Sr<sub>3</sub>Ba<sub>3</sub>Pb<sub>8</sub>S<sub>14</sub> (space group Pm) by ML-HSE06 -> predicted least direct gap 1.8 eV